Machine-learning estimates for possibly hypothetical materials (not simulated directly).

With ML-DFT (r2SCAN), we obtain for BaMn2SiC (No. 63) a density of electronic states at εF of 0.312 per eV per atom.

Calculations on Sr3La3Sn4 (No. 38) with ML-DFT (r2SCAN) yield a net spin moment of 0.037 μB/atom.

With ML-DFT (r2SCAN), we obtain for PrZn2Ga2 (No. 139) an interband ε2 at 2 eV of 23.3.

Calculations on Zn2Zr7O16 (No. 148) with ML-DFT (r2SCAN) yield a stiffness coefficient c44 of 77.5 GPa.

Calculations on Rb2Cu5Te5 (No. 63) with ML-hybrid DFT (HSE06) yield a predicted band gap with SOC of 0.01 eV.

With ML-DFT (r2SCAN), we obtain for ReGe (P213) an average sound speed v_avg of 2.87 km/s.

With ML-DFT (r2SCAN), we obtain for HfAgAs (No. 189) a phonon cut-off frequency ν_max of 228 1/cm.

Calculations on TaAu4Ag5 (No. 123) with ML-DFT (r2SCAN) yield a max. plasma freq. of 6.75 eV.

With ML-r²SCAN+rVV10 shifted to the HSE06 gap, we obtain for Rb2K3InCl6 (No. 12) a refractive index at 589 nm of 1.70.

With ML-DFT (r2SCAN), we obtain for Al11O15N (No. 1) (at 300 K) a frequency at 90% cumulative lattice thermal conductivity of 266 1/cm.

With ML-r²SCAN+rVV10, we obtain for YCaCoGa (R3m) a universal anisotropy of 3.2.

With ML-DFT (r2SCAN), we obtain for RbCa(SiO3)F (P-6m2) a magnitude of dh of 0.10 pC/N.